Estimated by a model fitted to DFT

Calculations on Si on Sn's site next to Sn on O's site in rutile SnO2 (P42/mnm) with ML-predicted hybrid DFT (HSE06) (remark: shallow levels aren't counted) yield a (6+/4+) thermodynamic transition level above the valence band edge of 0.85 eV.
Calculations on the complex formed by a nitrogen atom occupying an oxygen lattice site and an interstitial chlorine atom (N<sub>O</sub>–Cl<sub>i</sub>) in beta-Ga<sub>2</sub>O<sub>3</sub> (C2/m) with surrogate hybrid DFT (HSE06) (remark: shallow levels aren't counted) yield a (4+/2+) thermodynamic transition level above the valence band edge of 0.67 eV.
With surrogate hybrid DFT (HSE06), we obtain for Al on C's site next to Sb on C's site in C (Fd-3m) (remark: shallow levels aren't counted) a (2+/1+) thermodynamic transition level above the valence band edge of 1.48 eV.
With ML-estimated hybrid DFT (HSE06), we obtain for the complex formed by a strontium atom occupying a zirconium lattice site and an interstitial nickel atom (Sr<sub>Zr</sub>–Ni<sub>i</sub>) in m-ZrO<sub>2</sub> (remark: shallow levels aren't counted) a (2+/1+) thermodynamic transition level above the valence band edge of 0.72 eV.
Calculations on Ga on Si's site next to Se on Si's site in 4H-SiC (P63mc) with estimated hybrid DFT (HSE06) (remark: shallow levels aren't counted) yield a (0/1-) thermodynamic transition level above the valence band edge of 2.62 eV.
With ML-estimated hybrid DFT (HSE06), we obtain for the complex formed by a boron atom occupying a hafnium lattice site and a tantalum atom occupying a hafnium lattice site (B<sub>Hf</sub>–Ta<sub>Hf</sub>) in monoclinic HfO<sub>2</sub> (P2<sub>1</sub>/c) (remark: shallow levels aren't counted) a (1-/2-) thermodynamic transition level above the valence band edge of 5.07 eV.
Calculations on the complex formed by a sodium atom occupying an aluminum lattice site and a titanium atom occupying a lanthanum lattice site (Na<sub>Al</sub>–Ti<sub>La</sub>) in rhombohedral AlLaO<sub>3</sub> (R-3c) with ML-hybrid DFT (HSE06) (remark: shallow levels aren't counted) yield a (1+/0) thermodynamic transition level above the valence band edge of 0.91 eV.
Calculations on the complex formed by an interstitial nickel atom and an interstitial nickel atom (Ni<sub>i</sub>–Ni<sub>i</sub>) in MgO (magnesium oxide) (Fm-3m) with ML-estimated hybrid DFT (HSE06) (remark: shallow levels aren't counted) yield a (3+/2+) thermodynamic transition level above the valence band edge of 1.65 eV.
Calculations on Ag on Ca's site next to As on F's site in CaF2 (Fm-3m) with ML-hybrid DFT (HSE06) (remark: shallow levels aren't counted) yield a (5+/3+) thermodynamic transition level above the valence band edge of 1.45 eV.
With ML-hybrid DFT (HSE06), we obtain for the complex formed by a selenium atom occupying a phosphorus lattice site and an interstitial cobalt atom (Se<sub>P</sub>–Co<sub>i</sub>) in zincblende GaP (F-43m) (remark: shallow levels aren't counted) a (1+/0) thermodynamic transition level above the valence band edge of 1.7 eV.
With surrogate hybrid DFT (HSE06), we obtain for the complex formed by an oxygen atom occupying a sulfur lattice site and a native molybdenum interstitial (O<sub>S</sub>–Mo<sub>i</sub>) in 2H-MoS<sub>2</sub> (P6<sub>3</sub>/mmc) (remark: shallow levels aren't counted) a (1+/0) thermodynamic transition level above the valence band edge of 1.15 eV.
Calculations on the complex formed by a boron atom occupying a silicon lattice site and an interstitial carbon atom (B<sub>Si</sub>–C<sub>i</sub>) in β-Si<sub>3</sub>N<sub>4</sub> (P6<sub>3</sub>/m) with ML-estimated hybrid DFT (HSE06) (remark: shallow levels aren't counted) yield a (2-/3-) thermodynamic transition level above the valence band edge of 4.69 eV.